Properties predicted by machine learning for real and hypothetical materials (not calculations)

ML-r2SCAN+rVV10 run on La2AuInS5 (Cmc21) finished: average electron effective mass = 0.44 mₑ
ML-r²SCAN run on La3Hf6N11 (P4bm) finished: average electron effective mass = 0.56 mₑ
ML-r2SCAN+U run on InYTi2O6 (Pmc21) finished: average electron effective mass = 1.84 mₑ
ML-r2SCAN+rVV10 run on C16H12N4O4Zn (C2/c) finished: average electron effective mass = 7.8 mₑ
ML-r2SCAN+rVV10 run on ordered In0.25Ga0.25Al0.5F2 (P-3m1) finished: average electron effective mass = 0.86 mₑ
ML-r²SCAN run on BiScLa2O6 (R3) finished: average electron effective mass = 1.55 mₑ
ML-r²SCAN run on lithium barium phosphate (P31c) finished: average electron effective mass = 0.57 mₑ
ML-r²SCAN run on Hf2Mg2(SO4)3 (Pbcn) finished: average electron effective mass = 4.6 mₑ
ML-r²SCAN run on CuNi2I4Cl2 (P21/c) finished: average electron effective mass = 4.8 mₑ
ML-r2SCAN+rVV10 run on RbNaGd2Se2S2 (R3) finished: average electron effective mass = 0.98 mₑ
ML-r2SCAN+U run on NiCoTeO6 (P42nm) finished: average electron effective mass = 2.75 mₑ
ML-r²SCAN run on Ba3Bi(AlO3)3 (R-3) finished: average electron effective mass = 2.28 mₑ
ML-HSE06 with spin-orbit coupling where it matters, over all directions run on Zr8Ti3AlH2O21 (P1) finished: average electron effective mass = 7.6 mₑ
ML-r²SCAN run on In2O2(CO3) (Pbam) finished: average electron effective mass = 0.36 mₑ
ML-r2SCAN+rVV10 run on UO(P2O7) (P3) finished: average electron effective mass = 34 mₑ
ML-r2SCAN+rVV10 run on C14H22Cu3O16S2 (I-4) finished: average electron effective mass = 24.0 mₑ
ML-r2SCAN+rVV10 run on Na2V2H22C13Se2O10 (P3) finished: average electron effective mass = 22.2 mₑ
ML-r²SCAN run on Sr3MgP8 (I4/mmm) finished: average electron effective mass = 0.62 mₑ
ML-r2SCAN+rVV10 run on C14H14Br2O2Se (P-1) finished: average electron effective mass = 5.1 mₑ
ML-HSE06 with spin-orbit coupling where it matters, over all directions run on C8H10Br2N6Zn (P-1) finished: average electron effective mass = 6.2 mₑ
ML-r²SCAN run on Pd6Sb6S17 (P21212) finished: average electron effective mass = 0.89 mₑ
ML-r²SCAN run on BaSc2Se4 (P2/m) finished: average electron effective mass = 0.54 mₑ
ML-r²SCAN run on SrNbSbO6 (P-31c) finished: average electron effective mass = 0.98 mₑ
ML-r²SCAN run on BiTiBO5 (C2/c) finished: average electron effective mass = 1.92 mₑ
ML-r²SCAN run on CsRbO9 (R-3m) finished: average electron effective mass = 5.4 mₑ
ML-r²SCAN run on LiCa4La2F15 (P21/c) finished: average electron effective mass = 40 mₑ
ML-r2SCAN+rVV10 run on NaErP2S6 (P-1) finished: average electron effective mass = 1.16 mₑ
ML-r2SCAN+rVV10 run on BaAg2SiTeS3 (Cm) finished: average electron effective mass = 0.28 mₑ
ML-r²SCAN run on Cs2H6TeO6I2 (P21/c) finished: average electron effective mass = 0.87 mₑ
ML-r2SCAN+rVV10 run on Ca3AsI3 (I4132) finished: average electron effective mass = 0.58 mₑ
ML-r2SCAN, without spin-orbit coupling, over all directions run on CsK2Zr4Ni4SnBi7 (C2) finished: average electron effective mass = 0.78 mₑ
ML-r2SCAN+rVV10 run on K8Ce3Y3Ga2Ge2Se20 (P312) finished: average electron effective mass = 1.34 mₑ